Estimates, from a fitted model

Columns: ML-estimated room-temperature thermal conductivity [W/mK]; ML-estimated Debye temperature θ_D [K]; ML-estimated elastic modulus E [gigapascals]
Ba3GaScO6, 1.55 358 130
ErAgTe2, 0.92 178 56
NdPSe2O, 1.49 226 59
Zr1.12Sb0.36As0.54Ir0.98, 5.4 288 190
GeTe4As4, 0.90 205 57
Mg2Sn0.88Si0.12, 4.07 362 76
GdAs3P2, 2.87 293 80
Sc3PtSb7, 8.1 258 100